Surrogate-model predictions

With surrogate HSE06, we obtain for a complex of a Sn-on-Si substitution and a Li-on-Si substitution in alpha-quartz silica (remark: shallow levels aren't counted) an acceptor ionization energy (0/−1) of 2.03 eV.